Approximate values from a learned model (not calculations).

Crystal; Space group; Case; Method; Remark; Charge-state transition level (0/+) referenced to the VBM [eV]
Sr2GeSe4; Ama2; Y on Ge's site; ML-HSE06; further charges may be stable; 0.6
orthorhombic tin oxide SnO2; Pbcn; F_{O}; ML-DD-RSH-CAM; further charges may be stable; 4.3
C10H6Ga2O4; P-1; Ga vacancy; ML-DD-RSH-CAM; further charges may be stable; 2.3
hexagonal magnesium beryllium cadmium sulfide Mg7Be2CdS10; P-6; S_{i}; ML-HSE06; further charges may be stable; 0.6
GeO2; P3121; Cr on Ge's site; ML-r2SCAN with HSE06 band edges; further charges may be stable; 2.5
ScMoN3; P21/m; interstitial N; ML-HSE06; further charges may be stable; 1.5
orthorhombic silver gallium sulfide AgGaS2; Pna21; Sn_{Ga}; ML-HSE06; further charges may be stable; 1.9
hexagonal Hf2N2Se; P63/mmc; As_{Se}; ML-r2SCAN with HSE06 band edges; further charges may be stable; 0.0
Zn3SeS2; Cc; Al on Zn's site; ML-r2SCAN with HSE06 band edges; further charges may be stable; 3.0
NaLiThS3; P21/m; Th vacancy; ML-HSE06; further charges may be stable; 1.2
orthorhombic ScZn3SI3O11; Amm2; O_{i}; ML-HSE06; further charges may be stable; 1.0
orthorhombic antiperovskite Sr3SiO; -; Dy_{Sr}; ML-r2SCAN+rVV10 with HSE06 band edges; "further charges may be stable; 4f levels left out"; 0.7